Learned estimates of DFT results for materials that may not exist (not first-principles results).

ML-r2SCAN run on Hf2 Ta1 Ti2 (space group P4/mbm, #127) finished: plasma energy ħω_p = 3.23 eV
ML-r2SCAN run on Al2 Au2 Nd1 (space group P4/nmm, #129) finished: plasma energy ħω_p = 5.15 eV